A fitted model's guesses for real and hypothetical materials (not simulated directly).

Within ML-r²SCAN, the ThInO4(100) surface (space group Cmc2_1, #36) is found to have an ionisation energy of 5.99 eV.